| formula | symmetry | case | method | remark | result |
|---|---|---|---|---|---|
| Sr4Ca8Bi2MoO18 | R3 | - | ML-r2SCAN | - | static dielectric constant 22.0 |
| BaCr(SeO4)2 | I-4m2 | - | ML-HSE06 | - | electronic permittivity 2.95 |
| InAs channel with an amorphous TaO1.82N0.45 dielectric | - | - | ML-r²SCAN with hybrid band edges | a learned potential made the glass; this method failed a lab check | electron barrier 2.21 eV |
| amorphous Mg66Si28Al6 oxide | - | - | ML-r2SCAN | a learned potential made the glass | formation energy -2.92 eV/atom |
| 3C-SiC (110)–Ta2B interface | - | - | ML-r2SCAN | - | interface energy 2.50 J/m² |
| W8Se9S16 | P-3 | S on the W site, defect formation energy minimized over growth conditions | ML-r²SCAN with HSE06 band edges | further charges may be stable | formation energy with Fermi level in mid gap 3.17 eV |
| NaPd2H2 | I4/mmm | (001) surface | ML-r2SCAN | - | surface energy 0.71 J/m2 |
| aluminium niobate (AlNbO4) | R-3 | - | ML-r2SCAN | - | estimated band gap 4.93 eV |